Machine-learning estimates for known or invented materials (not calculations)

We ran ML-r2SCAN + spin-orbit coupling on C10H17NO3S (P-1) and found that its conduction spin splitting is 0.0 meV.

When CsCdIrF6 (P312) is calculated with ML-HSE06, the predicted band gap with spin-orbit coupling is 3.53 eV.

When LaCo2Ga (R-3m) is calculated with ML-r²SCAN, the resistivity times mean free path is 16.6 ×10⁻¹⁶ Ω m².

When In2NiSe4 (Imma) is calculated with ML-r²SCAN, the highest plasma frequency is 0.66 eV.

When ScSbBi (F-43m) is calculated with ML-r²SCAN, the Poisson ratio is 0.361.

We ran ML-r²SCAN on SrSn7N10 (Pc) and found that its density is 6.12 g/cm³.

When Co3Al3Si2 (P-62m) is calculated with ML-r²SCAN, the interband ε2 (0.5 eV) is 29.2.

When MgAsSe3 (C2/m) is calculated with ML-r2SCAN shifted to the HSE06 gap, the onset of direct absorption at 1 per μm is 2.37 eV.

We ran ML-HSE06 + spin-orbit coupling on an InxGa1−xAs (x = 0.875)/InxGa1−xAs (x = 0.75) heterostructure, (001) orientation, at the in-plane lattice constant of InP and found that its predicted first layer's gap is 0.367 eV.

We ran ML-r²SCAN on ZnZrSi2O7 (Pc) and found that its largest harvesting figure is 2.60 GPa.

We ran ML-r²SCAN on Er(TeO3)F (P21/c) (at 300 K) and found that its median free path (heat carriers) is 26.3 nm.

When Zn2InNi6 (I4/mmm) is calculated with ML-r²SCAN, the width of hyperbolic range is 0.000 eV.

We ran ML-r²SCAN on Co24Si21Ge3Mo8Pt16 (P3m1) and found that its Young's modulus is 260 GPa.

We ran ML-r2SCAN+U shifted to the HSE06 gap on SbSrO3 (P21/m) and found that its efficiency of an ideal solar cell 0.5 μm thick by direct absorption is 3.6 %.

When Hf2TiS (Cmcm) is calculated with ML-r²SCAN, the interband ε2 (1.5 eV) is 28.6.

When Ba2SrCa9 (P4/mmm) is calculated with ML-r²SCAN, the plasmonic quality −ε1/ε2 at 633 nm is 1.63.

We ran ML-r2SCAN with HSE06 band edges on interstitial O in Ba3CaO4 (Cmmm) (in the growth that favours it most) (remark: further charges may be stable) and found that its formation energy with Fermi level at valence band top (charge -1) is 3.10 eV.

We ran ML-r²SCAN on AgGdCr4O14 (P-1) and found that its formation energy with spin-orbit coupling is -1.89 eV/atom.

When Li9Ga2Ag9S12 (P1) is calculated with ML-r2SCAN+rVV10, the vibrational free energy (100 K) is 32.4 meV/atom.

We ran ML-r²SCAN on RuW23N48 (C222) and found that its distance to the next valence band of its spin is 0.037 eV.

When Ni_i in ZrO2 (Pca21) (in the growth that favours it most) is calculated with ML-r2SCAN with HSE06 band edges (remark: further charges may be stable), the formation energy with Fermi level at valence band top (charge -1) is 7.61 eV.

When ZnMg3O7 (R-3) is calculated with ML-r2SCAN+U, the gap slope with pressure is 13 meV/GPa.

We ran ML-r2SCAN shifted to the HSE06 gap on Ca3Ti2O7 (Pnma) and found that its birefringence at 589 nm is 0.031.

We ran ML-r2SCAN+rVV10 on amorphous (ZnO)0.57(In2O3)0.212(GeO2)0.218 (remark: a learned potential made the glass) and found that its mean coordination of the cations is 4.76.